Formula  Symmetry  Functional  Reflectivity (550 nm) [%]
HfY₂Co₄Si₄  Immm  ML-r2SCAN  46.5